Surrogate-model predictions

## monoclinic ZrO2, one W atom in place of a host Zr atom as a nearest neighbour of substitutional Sc on the Zr site
ML-predicted HSE06 results
complex binding energy for total charge +1: 0.55 eV

## InP [F-43m], Pd in interstitial configuration in the +1 charge state, zinc-blende
estimated r2SCAN results
migration barrier: 0.47 eV

## wurtzite AlN [P63mc], Ge_Al-P_N complex
ML-HSE06 results
remark: shallow levels aren't counted
location of ε(+1/-1) above the valence band edge: 4.58 eV

## orthorhombic Si2N2O, nearest-neighbour configuration of Y occupying one Si site and Al at a site normally held by Si
ML-predicted HSE06 results
equilibrium binding energy at the conduction band's bottom: -0.77 eV